Neither calculated nor measured, every value below is a machine-learned model's estimate of what the named method would find. Some random noise has been added.

Using surrogate r2SCAN, we find that the minimum segregation energy (interface minus semiconductor interior, at the most favourable site) for a substitutional N atom sitting between the TaB2 (AlB2 type) film and the Si(111) surface (remark: an idealized interface) is -3.0 eV.
Modelling Ru(0001) on HfO2(111) (baddeleyite structure) with 4.1e14 O atoms per square centimetre where the two meet (remark: not checked against measurements) with surrogate r2SCAN, one finds that the interfacial work of separation is 0.86 J/m².
The value we adopt for the surrogate r2SCAN interface segregation energy (referenced to the dopant inside the semiconductor, negative if the best interface site attracts it) of one Te atom in place of a host Si atom placed at the Cr-on-SiGe(001) interface (remark: an idealized interface) is about -1.9 eV.
We report the surrogate HSE06 overall binding energy for a vacancy decorated with three C and one Ga on adjacent substitutional sites in Ge (Fd-3m) (remark: all defects neutral) as 0.7 eV.
In the surrogate r2SCAN description of interstitial Sc in the interfacial region of amorphous HfO2/Si(001) (remark: an idealized interface; a learned potential made the glass), the best-site segregation energy is about -4.0 eV.
With exchange and correlation described by surrogate r2SCAN, the interface segregation energy for the Mo_i defect where amorphous Al0.5Ca0.5O0.91N0.23 meets Si3Ge(001) (remark: an idealized interface; a learned potential made the glass) is -0.3 eV.
System: the Ru interstitial immediately neighbouring the C_O substitutional defect in CeO2 (Fm-3m); functional: surrogate HSE06; neutral binding energy (referenced to the two isolated neutral defects, positive if pairing is favoured): 3.32 eV.
Surrogate HSE06 pair binding energy (neutral charge states, negative if unbound) for silicon containing the Na_i defect and an interstitial Ta atom as nearest neighbours: 0.93 eV.
The interstitial detachment energy (cost of moving the added interstitial far from the cluster, all species neutral) that surrogate HSE06 assigns to the defect in Si (Fd-3m) made by adding a single Al interstitial to the Se4V complex is 0.5 eV.
According to surrogate r2SCAN, the interface segregation energy for an interface between Cu3Se2 (relaxed from COD 9009856) and Si(001) containing Sn at a site normally held by Si (remark: an idealized interface) equals -0.4 eV.
Estimated pairing energy (isolated neutral defects minus neutral pair, positive if bound) for SiGe with an extra Zr atom between lattice sites sitting right next to In substituting for Si (surrogate HSE06): about 1.5 eV.
The table lists the surrogate r2SCAN interface segregation energy (lowest-energy interface site minus semiconductor bulk site) for the Sn-on-Si substitution at the plane of contact between Sc3In and Si(110) (remark: an idealized interface) as about -0.3 eV.
Within the surrogate r2SCAN approximation, the energy of segregation (dopant at the optimal interface site minus dopant in the semiconductor) for Al occupying one Si site at the interface of SiGe(001) with an overlayer of amorphous Ca0.8Ge0.2O1.2 (remark: an idealized interface; a learned potential made the glass) takes the value about -0.7 eV.
